| formula | symmetry | system | functional | remark | result |
|---|---|---|---|---|---|
| Sc2Be4N | No. 164 | - | ML-r2SCAN | - | bulk modulus 125 GPa |
| LiPmCr2O8 | I-4m2 | - | ML-r2SCAN | - | mean electron mass 1.33 electron masses |
| BaInGaO4 | I-4 | - | ML-r2SCAN | - | static permittivity 10.6 |
| CrMo2N6H6 | No. 193 | - | ML-r2SCAN | - | electronic permittivity by r2SCAN 7.57 |
| C13H16O2 (212) | No. 2 | from the bulk band edges | ML-r2SCAN | - | ionization potential 5.44 eV |
| K8Sc3Tl4CrBr6Cl18 | No. 14 | - | ML-r2SCAN+U+rVV10 | - | mean electron mass 19.0 electron masses |
| cubic Ba3SnO (100) deposited on MgSiO3 (11-1) (C2/c) | - | - | ML-r2SCAN+rVV10 with HSE06 band edges | this method failed a lab check | electron barrier 1.45 eV |
| CaGeTe2 | No. 166 | - | ML-r2SCAN+rVV10 | - | mean electron mass 0.276 electron masses |
| LaLu2Hf3InCu | No. 62 | neutral La vacancy, at the La-rich extreme | ML-r2SCAN | - | defect formation energy 2.49 eV |
| NiW2O7 | No. 9 | - | ML-r2SCAN+U+rVV10 | - | shear modulus 60 GPa |
| melt-quenched amorphous Si-S-Ga-Ge (25 at.% S, 14 at.% Ga and 11 at.% Ge, balance Si) | - | - | ML-HSE06 | a learned potential made the glass | estimated gap without tail states 2.02 eV |
| TaGeAs | No. 12 | - | ML-PBEsol + spin-orbit coupling | - | resistivity at 300 K 52 μΩ cm |
| Mn9Al10Sb5Br3N6O27 | No. 2 | - | ML-r2SCAN+U+rVV10 | - | hole mass 10.0 m_e |
| R3m Sb2TeSe2(0001) on Fm-3m PbSe(111) | - | - | ML-r2SCAN+rVV10 with HSE06 band edges | - | valence offset (film less substrate) -0.78 eV |
| K3BAs2 | P42/mnm | - | ML-r2SCAN | - | electronic permittivity 4.28 |
| monolayer Bi2Se3 on Mg(0001) | - | - | ML-r2SCAN+rVV10 | - | unrelaxed work of separation 2.07 J/m² |